ML-r2SCAN+rVV10 with HSE06 band edges gives hexagonal Sc₅Si₃(0001)/cubic GaAs(110), coincidence cell 4 (remark: this method failed a lab check) a Schottky barrier to the conduction band of 0.68 eV.